# Properties predicted by machine learning for known or invented materials

[ML-r2SCAN+rVV10 with HSE06 band edges] In1 P1 (F4̄3m, no. 216), point defect O_P (remark: further charges may be stable): transition level above valence band (0/-1) = 1.34 eV
[ML-r2SCAN+rVV10 with HSE06 band edges] As1 In2 P1 (I4̄2d, no. 122), point defect Mg_In (remark: further charges may be stable): transition level above valence band (0/-1) = 0.02 eV
[ML-r2SCAN with HSE06 band edges] O5 Ti1 W1 (P2₁, no. 4), point defect W_Ti (remark: further charges may be stable): transition level above valence band (0/-1) = 3.36 eV
[ML-r2SCAN with HSE06 band edges] In1 Ir3 Pb3 Ta2 (Cc, no. 9), point defect Tl_Pb (remark: further charges may be stable): transition level above valence band (0/-1) = 0.01 eV
[ML-HSE06] CaBi2O4 (C2/m), Pb on Bi's site (remark: further charges may be stable): transition level above valence band (0/-1) = 0.80 eV
[ML-HSE06] HfSe2 (P-3m1), Al on Hf's site (remark: further charges may be stable): transition level above valence band (0/-1) = 0.01 eV
[ML-HSE06] As4 Cd1 Ga4 Se1 (R3m, no. 160), point defect N_Se (remark: further charges may be stable): transition level above valence band (0/-1) = 0.02 eV
[ML-HSE06] Mg1 P2 (P4₃2₁2, no. 96), point defect Ge_P (remark: further charges may be stable): transition level above valence band (0/-1) = 1.16 eV
[ML-r2SCAN with HSE06 band edges] Ca2 Ge1 N4 Si1 (I4̄, no. 82), point defect Li_Ca (remark: further charges may be stable): transition level above valence band (0/-1) = 0.66 eV
[ML-HSE06] tetragonal Al₂S₃, point defect S_Al (remark: further charges may be stable): transition level above valence band (0/-1) = 1.28 eV
[ML-r2SCAN+rVV10 with HSE06 band edges] Mn2 Se1 Te1 (P3m1, no. 156), point defect Li_Mn (remark: further charges may be stable): transition level above valence band (0/-1) = 0.24 eV
[ML-HSE06] HfTeO5 (P-1), S on Te's site (remark: further charges may be stable): transition level above valence band (0/-1) = 2.55 eV
[ML-r2SCAN+rVV10 with HSE06 band edges] As3 In4 P1 (Pmm2, no. 25), point defect Sn_In (remark: further charges may be stable): transition level above valence band (0/-1) = 1.09 eV
[ML-HSE06] Mg1 Mo1 N2 (P6₃/mmc, no. 194), point defect Zr_Mg (remark: further charges may be stable): transition level above valence band (0/-1) = 1.21 eV
[ML-HSE06] BaCa2Si3O9 (P-1), Co on Ca's site (remark: further charges may be stable): transition level above valence band (0/-1) = 4.92 eV
[ML-r2SCAN with HSE06 band edges] Ca3 In2 O12 Si3 (Ia3̄d, no. 230), point defect N_O (remark: further charges may be stable): transition level above valence band (0/-1) = 2.97 eV
[ML-r2SCAN with HSE06 band edges] Ag4 O4 Si1 (P4₂/n, no. 86), point defect N_O (remark: further charges may be stable): transition level above valence band (0/-1) = 1.24 eV
[ML-HSE06] Be5TiN4 (Pnnm), Li on Be's site (remark: further charges may be stable): transition level above valence band (0/-1) = 0.17 eV
[ML-r2SCAN with HSE06 band edges] Ga1 N1 (P6₃mc, no. 186), point defect Nᵢ (remark: further charges may be stable): transition level above valence band (0/-1) = 2.53 eV
[ML-HSE06] Al1 Ba2 Nb1 O6 (Fm3̄m, no. 225), point defect Fe_Nb (remark: further charges may be stable): transition level above valence band (0/-1) = 1.05 eV
[ML-r2SCAN with HSE06 band edges] In1 O4 Sb1 (P2₁/c, no. 14), point defect Ni_In (remark: further charges may be stable): transition level above valence band (0/-1) = 1.75 eV
[ML-r2SCAN with HSE06 band edges] CaSiO3 (C2/c), C on O's site (remark: further charges may be stable): transition level above valence band (0/-1) = 3.65 eV
[ML-r2SCAN with HSE06 band edges] Nb4 O18 Pt1 Sr6 (R3̄m, no. 166), point defect Pt_Nb (remark: further charges may be stable): transition level above valence band (0/-1) = 1.04 eV
[ML-HSE06] Ag1 Se2 Y1 (P2₁2₁2₁, no. 19), point defect N_Se (remark: further charges may be stable): transition level above valence band (0/-1) = 0.03 eV